{"formula": "Rb2BiMoO4(AsO4)", "sg": "Ibca", "case": "(111) surface, from the bulk band edges", "xc": "ML-DFT-r2SCAN", "ionization potential [eV]": 5.83}
{"formula": "Ac2SiO4Se (012)", "sg": "Pbcm", "case": "from the bulk band edges", "xc": "ML-DFT-r2SCAN", "ionization potential [eV]": 4.92}
{"formula": "Ga3GeSbAs2 (100)", "sg": "Pmn21", "case": "from the bulk band edges", "xc": "ML-DFT-HSE06", "ionization potential [eV]": 4.90}
{"formula": "RuSbS (010)", "sg": "P21/c", "case": "from the bulk band edges", "xc": "ML-DFT-HSE06", "ionization potential [eV]": 5.42}
{"formula": "sodium hafnium lead fluoride NaHfPb2F9", "sg": "P-1", "case": "(-121) surface plane, from the bulk band edges", "xc": "ML-DFT-r2SCAN", "ionization potential [eV]": 7.94}
{"formula": "LiSrGaN2", "sg": "P21/c", "case": "(100) surface, from the bulk band edges", "xc": "ML-DFT-r2SCAN", "ionization potential [eV]": 2.92}
{"formula": "LaSbO4", "sg": "C2/c", "case": "(100) surface, from the bulk band edges", "xc": "ML-DFT-HSE06", "ionization potential [eV]": 6.18}
{"formula": "Lu2SiO5 (001)", "sg": "C2/c", "case": "from the bulk band edges", "xc": "ML-DFT-HSE06", "ionization potential [eV]": 6.56}
{"formula": "OsOF2", "sg": "Pca21", "case": "(010) surface, from the bulk band edges", "xc": "ML-DFT-HSE06", "ionization potential [eV]": 8.41}
{"formula": "cadmium vanadium oxide Cd2V2O7", "sg": "P21/c", "case": "(10-1) surface plane, from the bulk band edges", "xc": "ML-DFT-r2SCAN", "ionization potential [eV]": 7.68}
{"formula": "Ag2Ga2Te3S", "sg": "C2", "case": "(11-2) surface, from the bulk band edges", "xc": "ML-r2SCAN+rVV10", "ionization potential [eV]": 5.31}
{"formula": "barium vanadium oxide Ba5V2O10", "sg": "Cmc21", "case": "(010) surface plane, from the bulk band edges", "xc": "ML-DFT-HSE06", "ionization potential [eV]": 4.47}
{"formula": "calcium scandium oxide CaSc4O7", "sg": "C2/c", "case": "(001) surface plane, from the bulk band edges", "xc": "ML-DFT-r2SCAN", "ionization potential [eV]": 6.31}
{"formula": "niobium tantalum fluoride Nb2TaF6", "sg": "P42nm", "case": "(110) surface plane, from the bulk band edges", "xc": "ML-r2SCAN+U", "ionization potential [eV]": 4.41}
{"formula": "AgClO4·H2O (121)", "sg": "Pbca", "case": "from the bulk band edges", "xc": "ML-DFT-r2SCAN", "ionization potential [eV]": 7.08}
{"formula": "Ba3IF5 (110)", "sg": "P4/nmm", "case": "from the bulk band edges", "xc": "ML-DFT-HSE06", "ionization potential [eV]": 5.97}
{"formula": "Ba2Gd2ZnW2O12 (0001)", "sg": "R-3", "case": "from the bulk band edges", "xc": "ML-DFT-HSE06", "ionization potential [eV]": 5.90}
{"formula": "BaSn(TaO4)2", "sg": "C2/m", "case": "(100) surface, from the bulk band edges", "xc": "ML-DFT-r2SCAN", "ionization potential [eV]": 7.80}
{"formula": "Tl2Ba4O6(CO3)", "sg": "Cm", "case": "(010) surface plane, from the bulk band edges", "xc": "ML-DFT-r2SCAN", "ionization potential [eV]": 3.95}
{"formula": "As6O6S2", "sg": "P-1", "case": "(10-1) surface, from the bulk band edges", "xc": "ML-DFT-r2SCAN", "ionization potential [eV]": 5.61}
{"formula": "Sr2CuB2SbS7 (102)", "sg": "P21/c", "case": "from the bulk band edges", "xc": "ML-DFT-r2SCAN", "ionization potential [eV]": 5.18}
{"formula": "ordered Ba0.25Ca0.75O2 (101)", "sg": "P2/c", "case": "from the bulk band edges", "xc": "ML-DFT-r2SCAN", "ionization potential [eV]": 4.13}
{"formula": "scandium aluminum cobalt oxide Sc4Al2Co2O11", "sg": "Fd-3m", "case": "(211) surface plane, from the bulk band edges", "xc": "ML-DFT-HSE06", "ionization potential [eV]": 6.08}
{"formula": "BaAg2MgNb2O8 (0001)", "sg": "P-3", "case": "from the bulk band edges", "xc": "ML-DFT-r2SCAN", "ionization potential [eV]": 5.40}
{"formula": "Sr3(BO3)P (30-31)", "sg": "P63/mmc", "case": "from the bulk band edges", "xc": "ML-DFT-r2SCAN", "ionization potential [eV]": 2.86}
{"formula": "Ag12Hg5PdGe6S24", "sg": "P1", "case": "(101) surface, from the bulk band edges", "xc": "ML-DFT-r2SCAN", "ionization potential [eV]": 5.74}
{"formula": "BaZn2Cu2Sn2Te4Se4 (001)", "sg": "P2/m", "case": "from the bulk band edges", "xc": "ML-DFT-HSE06", "ionization potential [eV]": 4.66}
{"formula": "zinc-blende MnTe (110)", "case": "from the bulk band edges", "xc": "ML-DFT-HSE06", "ionization potential [eV]": 6.36}
{"formula": "Rb2CdCr2O8·2H2O (01-1)", "sg": "P-1", "case": "from the bulk band edges", "xc": "ML-DFT-r2SCAN", "ionization potential [eV]": 6.81}
{"formula": "lutetium vanadium oxide LuV2O6", "sg": "P-1", "case": "(001) surface plane, from the bulk band edges", "xc": "ML-DFT-HSE06", "ionization potential [eV]": 7.14}
{"formula": "magnesium mercury telluride MgHg2Te3", "sg": "Cc", "case": "(112) surface plane, from the bulk band edges", "xc": "ML-DFT-HSE06", "ionization potential [eV]": 5.62}
{"formula": "tin vanadium sulfide SnV4S8", "sg": "F-43m", "case": "(100) surface plane, from the bulk band edges", "xc": "ML-DFT-r2SCAN", "ionization potential [eV]": 5.37}